Estimated by a model fitted to DFT

tetragonal Ti5Si4 (101) covered by tetragonal Ta2Se (001) by ML-estimated r2SCAN+rVV10 → work of separation per unit area 1.09 J m-2
SiC (100) (F-43m) covered by cubic SnF3 (100) by ML-estimated r2SCAN+rVV10 → work of separation per unit area 3.17 J m-2
Rh (001) in contact with LiCl (110) by ML-estimated r2SCAN+rVV10 (remark: this method failed a lab check: a work of adhesion's change between two substrates) → interface separation energy 0.77 J m-2
trigonal AlPO4 (10-10) covered by orthorhombic Si2N2O (100) by ML-estimated r2SCAN+rVV10 → work of separation per unit area 2.38 J m-2
rhombohedral PdCoO2 (01-12) covered by hexagonal YB2 (10-10) by ML-estimated r2SCAN+rVV10 → work of separation per unit area 3.92 J m-2
tetragonal Ti3Ge (101) covered by tetragonal Pt3Ge (101) by ML-estimated r2SCAN+rVV10 → work of separation per unit area 4.52 J m-2
palmierite-type Ba3P2O8 (0001) covered by fcc Al (110) by ML-estimated r2SCAN+rVV10 (remark: this method failed a lab check: work of separation) → work of separation per unit area 0.4 J m-2
C15 LuIr2 (100) covered by C15 YNi2 (100) by ML-estimated r2SCAN+rVV10 → work of separation per unit area 5.22 J m-2
TiSi2 (001) (Fddd) covered by cubic LaRu2 (111) by ML-estimated r2SCAN+rVV10 → work of separation per unit area 2.89 J m-2
tetragonal W2B (001) covered by cubic MgAu (111) by ML-estimated r2SCAN+rVV10 → work of separation per unit area 3.02 J m-2
RuAl (110) in contact with Al-terminated Ta2AlC (0001) by ML-estimated r2SCAN+rVV10 (remark: this method has passed no lab check, and failed one on pairs that react) → interface separation energy 4.19 J m-2
F-43m InSb(110) on Fm-3m CsH(100) by ML-estimated r2SCAN+rVV10 → work of separation per unit area 0.23 J m-2
rhombohedral Bi2Te2S (0001) covered by fcc Al (111) by ML-estimated r2SCAN+rVV10 (remark: this method failed a lab check: work of separation) → work of separation per unit area 0.44 J m-2
rhombohedral SrCN2 (01-12) covered by C15 HfMo2 (110) by ML-estimated r2SCAN+rVV10 (remark: this method failed a lab check: work of separation) → work of separation per unit area 1.44 J m-2
fcc Ni (110) covered by cubic TaC (100) by ML-estimated r2SCAN+rVV10 → work of separation per unit area 3.05 J m-2
tetragonal Sn (101) covered by tetragonal HfH2 (101) by ML-estimated r2SCAN+rVV10 → work of separation per unit area 1.89 J m-2
Fm-3m DyH2(110) on R-3m B6P(10-11) by ML-estimated r2SCAN+rVV10 (remark: this method failed a lab check: work of separation) → work of separation per unit area 2.37 J m-2
La (001) in contact with W2C (101) by ML-estimated r2SCAN+rVV10 (remark: this method has passed no lab check, and failed one on pairs that react) → interface separation energy 3.29 J m-2
orthorhombic Sn2S3 (001) covered by bcc W (111) by ML-estimated r2SCAN+rVV10 (remark: this method failed a lab check: work of separation) → work of separation per unit area 2.86 J m-2
rhombohedral Sr3P2O8 (0001) covered by orthorhombic Si2N2O (110) by ML-estimated r2SCAN+rVV10 → work of separation per unit area 1.97 J m-2
orthorhombic Pb3O4 (110) covered by WC-type MoP (10-10) by ML-estimated r2SCAN+rVV10 (remark: this method failed a lab check: work of separation) → work of separation per unit area 0.63 J m-2
Pm-3m SmRh(100) on P4/nmm LaOF(101) by ML-estimated r2SCAN+rVV10 (remark: this method failed a lab check: work of separation) → work of separation per unit area 1.36 J m-2
trigonal SrMg2N2 (0001) covered by cubic BaNbO3 (111) by ML-estimated r2SCAN+rVV10 (remark: this method failed a lab check: work of separation) → work of separation per unit area 1.83 J m-2
trigonal AgScSe2 (10-12) covered by tetragonal BaTe3 (101) by ML-estimated r2SCAN+rVV10 → work of separation per unit area 0.54 J m-2
tetragonal HgCdTe2 (100) [zincblende (110)] covered by tetragonal Pt3Ge (112) by ML-estimated r2SCAN+rVV10 (remark: this method failed a lab check: work of separation) → work of separation per unit area 1.45 J m-2
cubic NiMnSb (110) covered by cubic HfW2 (100) by ML-estimated r2SCAN+rVV10 → work of separation per unit area 3.67 J m-2
P21/c Pt5Se4(001) on R-3m NaScO2(10-14) by ML-estimated r2SCAN+rVV10 (remark: this method failed a lab check: work of separation) → work of separation per unit area 0.52 J m-2
rhombohedral CaPtF6 (11-20) covered by fcc Ag (111) by ML-estimated r2SCAN+rVV10 (remark: this method failed a lab check: work of separation) → work of separation per unit area 0.98 J m-2
Pm-3m YZn(100) on Fm-3m Ir(100) by ML-estimated r2SCAN+rVV10 → work of separation per unit area 5 J m-2
β′-TaRu (101) covered by rhombohedral Pt2Te3 (0001) by ML-estimated r2SCAN+rVV10 → work of separation per unit area 1.9 J m-2
P63/mmc Co(0001) on Fm-3m NaBr(100) by ML-estimated r2SCAN+rVV10 (remark: this method failed a lab check: work of separation) → work of separation per unit area 0.46 J m-2
orthorhombic PtGe2 (101) covered by fcc Co (110) by ML-estimated r2SCAN+rVV10 → work of separation per unit area 3 J m-2